Predictions of a model fitted to DFT for possibly hypothetical materials

We ran ML-r2SCAN with HSE06 band edges on the V2Ga5/AlGaSb2(001) metal-semiconductor junction (remark: this method failed a lab check) and found that its electron injection barrier is 0.55 eV.